Rough figures, taken from calculations and perturbed at random

HfO2 (space group Pca21), Mg on Hf's site next to Ta on Hf's site / approximate HSE06 (remark: the host may rearrange around Mg_Hf–Ta_Hf(+2); a lower state of Mg_Hf–Ta_Hf(+2) may be missing; the host may rearrange around Mg_Hf(+1)) / binding energy (Mg_Hf^{•} + Ta_Hf^{•} -> (Mg_Hf-Ta_Hf)^{••}, positive means attraction): 0.48 eV